Calculated results with some random noise added

approximate HSE06 gives a S_O substitution paired with S at an O site in monoclinic HfO2 (P21/c) (remark: a level of S_O–S_O may be missing) an association energy for S_O(+2) + S_O(+2) → S_O–S_O(+4) of 0.42 eV.
approximate HSE06 gives substitutional fluorine on the oxygen sublattice paired with a germanium atom occupying an aluminum site in alpha-Al2O3 (R-3c) (remark: some electrons of F_O–Ge_Al(-3) may be the host's own; some electrons of F_O–Ge_Al(-4) may be the host's own) a transition level for -3/-4 relative to the VBM of 7.86 eV.